Approximate values from a learned model for known or invented materials:

amorphous As41Ga18Sb15Se26; ML-r2SCAN+D3 (remark: a learned potential made the glass); estimated gap without tail states 1.37 eV
amorphous Y48As38Sc14 oxide; ML-r²SCAN (remark: a learned potential made the glass); estimated gap with tail states 3.90 eV
amorphous Si0.73Sc0.22Al0.05OxNy (N/(N+O) = 0.17); ML-r²SCAN (remark: a learned potential made the glass); estimated gap with tail states 3.47 eV
amorphous Ga9Ge6Se55S30; ML-HSE (remark: a learned potential made the glass); estimated gap without tail states 2.15 eV
amorphous Si0.61Ta0.33Y0.06OxNy (N/(N+O) = 0.39); ML-HSE (remark: a learned potential made the glass); estimated gap with tail states 3.36 eV
amorphous SiO2-Sc2O3-SrO (17.3 mol% SrO and 15.6 mol% Sc2O3, balance SiO2); ML-HSE (remark: a learned potential made the glass); estimated gap with tail states 5.63 eV
amorphous Mg55As35Ta10 oxynitride with 15% N; ML-r²SCAN (remark: a learned potential made the glass); estimated gap with tail states 3.11 eV
amorphous As16Sb8S76; ML-HSE (remark: a learned potential made the glass); estimated gap without tail states 2.50 eV
amorphous SrO-TiO2-SiO2 (35 mol% TiO2 and 12 mol% SiO2, balance SrO); ML-HSE (remark: a learned potential made the glass); estimated gap with tail states 4.70 eV
amorphous Si0.52Ta0.43Mg0.05OxNy (N/(N+O) = 0.1); ML-HSE (remark: a learned potential made the glass); estimated gap with tail states 4.08 eV
amorphous Ge26S28Si46; ML-r2SCAN+D3 (remark: a learned potential made the glass); estimated gap without tail states 1.58 eV
amorphous Al2O3/Y2O3-doped SiO2 (15.8 mol% Al2O3 and 5.5 mol% Y2O3); ML-HSE (remark: a learned potential made the glass); estimated gap with tail states 5.86 eV
amorphous Si73Y21Ti6 oxynitride with 23% N; ML-r²SCAN (remark: a learned potential made the glass); estimated gap with tail states 2.65 eV
amorphous SiO2-Ta2O5-Sc2O3 (19.6 mol% Ta2O5 and 11.1 mol% Sc2O3, balance SiO2); ML-HSE (remark: a learned potential made the glass); estimated gap with tail states 5.16 eV
amorphous Se53Al47 oxynitride with 34% N; ML-r²SCAN (remark: a learned potential made the glass); estimated gap with tail states 2.42 eV
amorphous Ge20S28Te52; ML-HSE (remark: a learned potential made the glass); estimated gap without tail states 1.64 eV
amorphous Si55Al33Sc12 oxynitride with 30% N; ML-r²SCAN (remark: a learned potential made the glass); estimated gap with tail states 3.18 eV
amorphous As46Se17Te37; ML-r2SCAN+D3 (remark: a learned potential made the glass); estimated gap without tail states 1.16 eV
amorphous Y0.38Si0.36Ta0.26OxNy (N/(N+O) = 0.24); ML-HSE (remark: a learned potential made the glass); estimated gap with tail states 3.97 eV
amorphous Sr0.6Si0.28Al0.12OxNy (N/(N+O) = 0.12); ML-r²SCAN (remark: a learned potential made the glass); estimated gap with tail states 2.95 eV
amorphous SiO2-SrO (26 mol% SrO, balance SiO2); ML-r²SCAN (remark: a learned potential made the glass); estimated gap with tail states 4.32 eV
amorphous Mg67S33 oxynitride with 30% N; ML-r²SCAN (remark: a learned potential made the glass); estimated gap with tail states 3.04 eV
amorphous Sb39Te61; ML-r2SCAN+D3 (remark: a learned potential made the glass); estimated gap without tail states 0.93 eV
amorphous SiO2-Y2O3-La2O3-TiO2 (17.5 mol% Y2O3, 7.5 mol% La2O3 and 7.5 mol% TiO2, balance SiO2); ML-HSE (remark: a learned potential made the glass); estimated gap with tail states 5.02 eV